ML estimates for known or invented materials (not first-principles results)

Calculations on SiBF4 (space group Pnma) with ML-r²SCAN yield an electron density-of-states effective mass of 3 m_0.
Calculations on CsLiAg2Cl4 (space group I-42m) with ML-r2SCAN+rVV10 yield an electron density-of-states effective mass of 0.4 m_0.